Task: estimate the ML-r2SCAN+rVV10 result for sodium calcium selenide (Na6CaSe4) (space group Cmce).
Answer: hole effective mass mp* 1.99 m_0

Q: What does ML-DFT (PBEsol) give for LaPdAg5 (space group P4/mmm)?
A: The G-modulus is 28.1 GPa.

Q: What does ML-r2SCAN+rVV10 with HSE06 band edges give for Fd-3m LuRh2(100) on P212121 Ag2SiO3(001) (remark: this method failed a lab check)?
A: The Schottky barrier height for electrons is 0.33 eV.

Task: estimate the ML-HSE06+SOC result for the Zn0.5Cd0.5Se–In0.125Al0.875As0.6875Sb0.3125 heterointerface, strained to InP (110) (remark: this method failed a lab check).
Answer: valence band step from In0.125Al0.875As0.6875Sb0.3125 to Zn0.5Cd0.5Se -0.94 eV

Q: What does ML-DFT (r2SCAN) give for BaMg2Au (space group Cmcm)?
A: The bulk modulus B is 33.6 GPa.

Task: estimate the ML-r2SCAN+rVV10 result for a-Al21.8Ta7.5Si4.6Hf1.8O64.3 (remark: a learned potential made the glass).
Answer: energy of formation ΔEf -3.15 eV atom⁻¹

Task: estimate the ML-r2SCAN with HSE06's shift result for amorphous Si44K24Ge18P14 oxide (remark: a learned potential made the glass; this method failed a lab check).
Answer: estimated Tauc band gap 5.69 eV

Q: What does ML-r2SCAN+rVV10 give for PbI2 monolayer/In(001)?
A: The unrelaxed work of separation W_sep is 0.24 J/m2.

Task: estimate the ML-r2SCAN+rVV10 result for the (010) surface of Cu2ZnGeS4 (space group Pc).
Answer: surface energy γ 0.55 J/m2

Task: estimate the ML-r2SCAN with HSE06 band edges result for a N dopant on a S site (NS) in Sn4TeS3 (space group Pm) (remark: further charges may be stable).
Answer: acceptor ionization energy (-/0) 0.01 eV

Q: What does ML-DFT (r2SCAN) give for a (100)-oriented surface of Ba-Ca-Fe compound BaCa3Fe2 (space group P4mm)?
A: The workfunction is 2.58 eV.

Task: estimate the ML-hybrid DFT (HSE06) result for Ag4SSe (space group Amm2).
Answer: estimated band gap Eg 0.61 eV